Surrogate-model predictions

{"compound": "HfO2", "space_group": "P21/c", "system": "B migration by the vacancy mechanism, monoclinic, on Hf's site, paired with a vacancy of Hf, charge -5", "method": "ML-estimated r2SCAN", "migration barrier [eV]": 2.15}
{"compound": "rhombohedral LaAlO3", "space_group": "R-3c", "system": "W atom occupying an Al site beside substitutional F on the O sublattice", "method": "ML-HSE06", "binding energy associated with F_O(+1) + W_Al(-1) → F_O–W_Al(0) [eV]": 0.42}